# Values estimated by a neural network for real and hypothetical materials

Formula & Functional & Electron injection barrier [eV] \\
\hline
Zn(0001) on GeO2(0001) (quartz structure) & ML-r²SCAN+rVV10 with HSE06 band edges & 0.34 \\
Nb(110) deposited on GeO$_2$(101) (rutile structure) & ML-r²SCAN+rVV10 with HSE06 band edges & 0.37 \\
Ni(111) deposited on Y$_2$O$_3$(110) (bixbyite structure) & ML-r²SCAN+rVV10 with HSE06 band edges & 2.45 \\
NiAl(110) on CaZrO3(001) (orthorhombic perovskite structure) & ML-r²SCAN+rVV10 with HSE06 band edges & 1.70 \\